CaCdTe2 (space group P3m1), (01-13) face, from the bulk band edges; ML-hybrid DFT (HSE06); ionization energy 5.56 eV
CaSiAsP (space group I212121), (010) surface, from the bulk band edges; ML-DFT (r2SCAN); ionization energy 4.55 eV
Ag2PtS3 (space group R3), (2-1-13) face, from the bulk band edges; ML-r2SCAN+rVV10; ionization energy 5.70 eV
Rb2Pd3PtO6 (space group R-3m), (10-14) face, from the bulk band edges; ML-DFT (r2SCAN); ionization energy 4.12 eV
CsLiCeTe3 (space group P21/m), (201) surface, from the bulk band edges; ML-r2SCAN+rVV10; ionization energy 4.72 eV
CaP2N4 (space group P21), (11-1) face, from the bulk band edges; ML-DFT (r2SCAN); ionization energy 5.70 eV
BiGa(SeO3)3 (space group P212121), (001) face, from the bulk band edges; ML-r2SCAN+U; ionization energy 6.78 eV
Ac3SbO7 (space group Cmcm), (011) face, from the bulk band edges; ML-DFT (r2SCAN); ionization energy 5.53 eV
K2ZnBr4 (space group Pna21), (110) face, from the bulk band edges; ML-r2SCAN+rVV10; ionization energy 6.57 eV
BaLi2MgV2O8 (space group P-3), (0001) surface, from the bulk band edges; ML-hybrid DFT (HSE06); ionization energy 6.88 eV
LiGeBO3 (space group Cc), (010) face, from the bulk band edges; ML-hybrid DFT (HSE06); ionization energy 6.23 eV
TiTeO4 (space group I41/amd), (110) surface, from the bulk band edges; ML-DFT (r2SCAN); ionization energy 6.87 eV
Na3Sc2InO6 (space group C2/m), (001) face, from the bulk band edges; ML-DFT (r2SCAN); ionization energy 2.85 eV
C12H38B4N2O6 (space group P-1), (01-2) surface, from the bulk band edges; ML-r2SCAN+U; ionization energy 6.59 eV
MgCd2Te3 (space group Imm2), (100) surface, from the bulk band edges; ML-DFT (r2SCAN); ionization energy 5.76 eV
Mg4Sn5O14 (space group P-1), (011) face, from the bulk band edges; ML-DFT (r2SCAN); ionization energy 7.67 eV